A fitted model's guesses for materials that may not exist (not calculations).

When GaN(101̄0) contacted by TaSi₂ is calculated with ML-r2SCAN with HSE06 band edges (remark: this method failed a lab check), the Schottky barrier Φn is 0.63 eV.